formula & space group & system & functional & remark & result \\
\hline
HfMn2Si4 & Immm & - & ML-DFT (r2SCAN) & - & bulk modulus K 143 GPa \\
Fe$_3$CrO$_6$ & #119 & - & ML-r²SCAN+U & - & estimated band gap 1.64 eV \\
monolayer BiOBr on Zr(0001) & - & - & ML-r²SCAN+rVV10 & - & energy per unit area to separate the interface into unrelaxed slabs 1.59 J/m² \\
Ba$_3$Ni$_4$Sb$_4$ & #217 & - & ML-DFT (r2SCAN) & - & ω$_p$ 2.34 eV \\
ZnSnTe$_2$Pt$_{16}$ & #212 & - & ML-r²SCAN+rVV10 & - & shear modulus G 54 GPa \\
C16H16HgN2O8S2 & P-1 & - & ML-hybrid DFT (HSE06) & - & estimated band gap 3.61 eV \\
Al$_2$O$_3$/Ta$_3$Lu interface, interfacial oxygen 4.5 nm⁻² & - & - & ML-DFT (r2SCAN) & a learned potential made the glass; this method failed a lab check & effective work function 3.56 eV \\
AgNi(CN)$_4$ (0 0 1) & #63 & from the bulk band edges & ML-r²SCAN+rVV10 & - & ionization potential 6.57 eV \\
a-Si$_{0.74}$Hf$_{0.15}$Al$_{0.11}$O$_{1.95}$ & - & - & ML-r²SCAN+rVV10 & a learned potential made the glass & ρ 3.17 g/cm^3 \\
CsHg$_2$AlS$_4$ (0 1 0) & #31 & - & ML-r²SCAN+rVV10 & - & ionization potential 5.21 eV \\
Lu2Ge2O7 & Fd-3m & Lu migration by the vacancy mechanism, charge: 3, path: the easiest & ML-r²SCAN on a learned potential's paths & - & E$_{mig}$ 2.75 eV \\
ZrGa$_2$/CdTe(110) metal-semiconductor junction & - & - & ML-DFT (r2SCAN) & - & interfacial energy 0.84 J/m² \\
SrZn$_2$Si$_3$As$_6$ & #122 & - & ML-DFT (r2SCAN) & - & electronic dielectric permittivity ε$_{el}$ (r2SCAN meta-GGA) 11.7 \\
AsGaOs$_3$ & #14 & - & ML-hybrid DFT (HSE06) & - & estimated band gap 0.00 eV \\
ErAs/c-BN(001) metal-semiconductor junction & - & - & ML-DFT (r2SCAN) & - & interfacial energy 4.00 J/m² \\
amorphous In54Si30Mg14Ti2 oxide & - & - & ML-DFT (r2SCAN) & a learned potential made the glass & formation energy per atom -2.46 eV atom⁻¹ \\
Li2CaUF8 & I-4 & - & ML-r²SCAN+U & - & estimated band gap 1.93 eV \\
interface of GaAs with AlSb$_{0.25}$As$_{0.75}$ grown on GaSb(001) & - & - & ML-HSE06 with spin–orbit coupling & this method failed a lab check & conduction band discontinuity ΔE$_c$ (positive if higher in the second layer) 0.68 eV \\
Ru2Si on InGaAs2(001) & - & - & ML-r²SCAN with HSE06 band edges & this method failed a lab check & n-type barrier height -0.04 eV \\
a-Te$_{0.83}$Ge$_{0.12}$P$_{0.05}$ & - & - & ML-r²SCAN with HSE06's shift & a learned potential made the glass; this method failed a lab check & estimated Tauc optical gap 0.56 eV \\
Fm-3m BaF2(111) on R-3m RbErO2(0001) & - & - & ML-r²SCAN+rVV10 with HSE06 band edges & 4f levels left out & valence band discontinuity ΔE$_v$ (positive if higher in the film) -6.47 eV \\
Nb$_3$Al$_2$GaFe$_2$B$_8$ & #69 & neutral Ga vacancy, at the Ga-rich extreme & ML-DFT (r2SCAN) & - & formation energy E$_f$ 0.20 eV \\
amorphous aluminum silicon oxynitride (Si/(Al+Si) = 0.47, N/(N+O) = 0.32) & - & - & ML-DFT (r2SCAN) & a learned potential made the glass & estimated band gap E$_g$ including band-tail states 3.46 eV \\
a-Ta$_{0.54}$Y$_{0.46}$O$_{2.04}$ & - & - & ML-r²SCAN with HSE06's shift & a learned potential made the glass; this method failed a lab check & estimated Tauc optical gap 4.95 eV \\